A fitted model's guesses for known or invented materials

Cu₂CdSnTe₄ (001)/BaZrO₃ (110) / ML-r²SCAN+rVV10 / interfacial dipole shift 0.65 eV
AgGaS₂ (101) deposited on InGaZnO₄ (112̄0) / ML-r²SCAN+rVV10 with HSE06 band edges / conduction band offset Ec(AgGaS₂) − Ec(InGaZnO₄) 0.84 eV
Ag₅(AsO₄)Te [P4/nmm] / ML-r²SCAN / estimated volume deformation potential of the minimum direct band gap 0.32 eV
Sr4(InO3)2(O2) [P-1] / ML-r²SCAN shifted to the HSE06 gap / n(589 nm) 1.88
ZnMoN₂ [P6₃/mmc] / ML-r²SCAN + spin-orbit coupling / magnitude of the valence-band spin splitting 0.00 meV
K₂In₃Rh₃O₉F₂ [Cmc2₁] / ML-r²SCAN / polaron-renormalized electron effective mass 1.37 m_e
Hf3Ti7N12 [P-3m1] / ML-r²SCAN / volume-normalised absorption cross-section of a small spherical particle in water over 400–700 nm 10.5 μm²/μm³
ScAg₄Ga₈Si [P4mm] / ML-r²SCAN / worst-axis ρ0λ 36.2 ×10⁻¹⁶ Ω m²